Estimates, from a fitted model

Columns: ML-estimated bandgap [eV]; ML-estimated atomic volume Ω [Å^3]
NiK3CsBr6 2.51 34
RbNb(CuO2)2 2.63 16.6
Na0.85Li0.15CaAs 1.51 24
TeAlBi 0.75 32
Cr3CsSe2N2O14 2.82 14.2
Cu0.78Ca0.22O 1.07 11.1
Rb0.31Cs0.69PbI3 1.92 45
W2LaO10 3.74 16.5
PdH6S2O8 2.83 10.7
Mo0.86Bi0.14S2 1.30 18.8
CoCs2S2 2.34 32
Rb3Ta3Ag8Se13 2.10 29
FeSrTeO 1.41 22
In1.89Zn0.11O3 3.60 12.9
Ca2TiO3F2 3.50 12.9
BiMn0.97Ba0.03VO5 (P-1) 1.82 14.1
MgDyAu2S4 (P2/m) 2.09 22
P2C2SeO7 4.30 15.0
Al1.94Rh0.06O3 4.87 8.8
Sr1.6Ca0.4GaNbO6 3.76 12.2
SnLiAs 0.55 22
Al0.41In0.03Ga0.5544B0.0056N 4.09 11.1
ZrCuO3 (Pnma) 2.64 11.7
RbAsSnS4 2.15 28